Machine-learning estimates, not calculations

compound & functional & remark & work of separation [J/m²] \\
\hline
Be (0001) [P6$_3$/mmc]/Bi$_2$OS$_2$ (001) [P4/nmm] junction & surrogate r2SCAN+rVV10 & this method failed a lab check: work of separation & 0.7 \\
CuZn (110) bonded to Al$_2$SiO$_5$ (001) (andalusite structure) & surrogate r2SCAN+rVV10 & this method failed a lab check: a work of adhesion's change between two substrates & 0.8 \\
P4/mbm Nb3Si2(100) on Pnma TiSi(001) & surrogate r2SCAN+rVV10 & - & 5.2 \\
ZrSi$_2$ (021) [Cmcm]/Co$_2$FeAl (110) [Fm$\bar{3}$m] junction & surrogate r2SCAN+rVV10 & - & 3.3 \\
Co (10$\bar{1}$0) [P6$_3$/mmc]/NbAs (103) [I4$_1$md] junction & surrogate r2SCAN+rVV10 & - & 2.7 \\
P63/mmc Ru(10-10) on Pnnm CuSe2(010) & surrogate r2SCAN+rVV10 & - & 2.7 \\
ZnSe$_2$ (110) [Pa$\bar{3}$]/CdSnAs$_2$ (110) [I$\bar{4}$2d] junction & surrogate r2SCAN+rVV10 & - & 0.7 \\
Y$_5$Si$_3$ (0001) [P6$_3$/mcm]/TiSi$_2$ (001) [Fddd] junction & surrogate r2SCAN+rVV10 & - & 2.4 \\